Approximate values: calculated results with some random noise added.

Our approximate r2SCAN with HSE06 band edges estimate of the p-SBH for LaOs2 on Si(110) (remark: this method failed its lab check) is 1.1 eV.
Result for B32 LiGa (111) deposited on antifluorite K2Te (111) (remark: this method failed a lab check: a barrier's change between two metals on one substrate), approximate r2SCAN+rVV10 with HSE06 band edges level, p-SBH: 1.61 eV.
Approximate r2SCAN with HSE06 band edges p-SBH for the W2B/InAs (001) contact (remark: this method failed its lab check): 0.6 eV.
We consider the W5Si3/Si (111) contact, with Pt segregated at the interface (remark: this method failed its lab check), for which the approximate r2SCAN with HSE06 band edges p-SBH is about 0.46 eV.
Our approximate r2SCAN+rVV10 with HSE06 band edges estimate of the p-SBH for Fm-3m NiSi2(111) on P63/mmc BN(0001) (remark: this method failed a lab check: a barrier's change between two metals on one substrate) is 1.9 eV.
We consider α-Tl (10-11) deposited on monoclinic HfO2 (11-1) (remark: this method failed a lab check: a barrier's change between two metals on one substrate), for which the approximate r2SCAN+rVV10 with HSE06 band edges p-SBH is 4.5 eV.
The approximate r2SCAN with HSE06 band edges prediction for the p-SBH of NiSi on Si(001), with segregated Ca (remark: this method failed its lab check) is about 0.1 eV.
At the approximate r2SCAN with HSE06 band edges level, the p-SBH for the WSi2/c-BN (110) contact (remark: this method failed its lab check) is 2.6 eV.
Checked the approximate r2SCAN with HSE06 band edges p-SBH for the PtSn4/O-terminated diamond (111) contact (remark: this method failed its lab check) and got about 0.90 eV.
